crystal; space group; system; theory; remark; result
LaBiCu2O2Se2; P4mm; Zr on La's site; ML-r2SCAN with HSE06 band edges; further charges may be stable; acceptor ionization energy (0/-1) 1.14 eV
melt-quenched amorphous SiYTiOxNy (Si:Y:Ti = 59:35:6, O:N = 78:22); -; -; ML-HSE06; a learned potential made the glass; predicted E_gap (incl. tail states) 3.82 eV
SrPd2Al9 intermetallic; I4_1/amd; -; ML-r2SCAN; -; predicted E_g 0.00 eV
amorphous Ge22Te78; -; -; ML-r2SCAN+rVV10; a learned potential made the glass; formation energy per atom 0.09 eV atom⁻¹